At the ML model of a dielectric-dependent hybrid+SOC level, LaAl0.25Y0.75O3/KNbO3 on La0.5Y0.5Ga0.25Sc0.75O3(001) (remark: this method failed a lab check) shows an electron barrier from the first layer into the second of -3.72 eV.

At the ML model of a dielectric-dependent hybrid+SOC level, KTaO3/SrSnO3 on SrTiO3(001) (remark: this method failed a lab check) shows an electron barrier from the first layer into the second of 0.48 eV.

According to an ML model of a dielectric-dependent hybrid+SOC, the β-Al0.5In0.25Ga1.25O3/β-Al0.5In0.5GaO3 interface, (−201) orientation, at the in-plane lattice constant of β-Ga2O3 (remark: this method failed a lab check) has an electron barrier from the first layer into the second of -0.17 eV.

At the ML model of a dielectric-dependent hybrid+SOC level, the NaTaO3/CaHfO3 interface, (001) orientation, at the in-plane lattice constant of AgNbO3 (remark: this method failed a lab check) shows an electron barrier from the first layer into the second of 2.32 eV.

At the ML model of a dielectric-dependent hybrid+SOC level, the K0.5Ag0.5SbO3/LaAl0.25Lu0.75O3 interface, (001) orientation, at the in-plane lattice constant of SrTiO3 (remark: this method failed a lab check) shows an electron barrier from the first layer into the second of 3.95 eV.

According to an ML model of a dielectric-dependent hybrid+SOC, the β-Al1.25Ga0.75O3/β-Al0.5In0.25Ga1.25O3 interface, (−201) orientation, at the in-plane lattice constant of β-Al0.25In0.25Ga1.5O3 (remark: this method failed a lab check) has an electron barrier from the first layer into the second of -0.70 eV.

At the ML model of a dielectric-dependent hybrid+SOC level, the NaTaO3/La0.5Y0.5ScO3 interface, (001) orientation, at the in-plane lattice constant of AgTaO3 (remark: this method failed a lab check) shows an electron barrier from the first layer into the second of 2.30 eV.

At the ML model of a dielectric-dependent hybrid+SOC level, BaTiO3/LaLuO3 on Ba0.5Pb0.5SnO3(001) (remark: this method failed a lab check) shows an electron barrier from the first layer into the second of 3.58 eV.

At the ML model of a dielectric-dependent hybrid+SOC level, the BaSnO3/LaScO3 interface, (001) orientation, at the in-plane lattice constant of Ca0.5Pb0.5Hf0.25Sn0.75O3 (remark: this method failed a lab check) shows an electron barrier from the first layer into the second of 3.34 eV.

At the ML model of a dielectric-dependent hybrid+SOC level, K0.5Ag0.5NbO3/BaHf0.75Ti0.25O3 on BaZr0.5Ti0.5O3(001) (remark: this method failed a lab check) shows an electron barrier from the first layer into the second of 1.24 eV.

At the ML model of a dielectric-dependent hybrid+SOC level, LaAl0.75Y0.25O3/LaAl0.25Sc0.75O3 on KTaO3(001) (remark: this method failed a lab check) shows an electron barrier from the first layer into the second of 0.12 eV.

At the ML model of a dielectric-dependent hybrid+SOC level, the Ba0.5Ca0.5HfO3/PbSnO3 interface, (001) orientation, at the in-plane lattice constant of KTa0.75Nb0.25O3 (remark: this method failed a lab check) shows an electron barrier from the first layer into the second of -2.00 eV.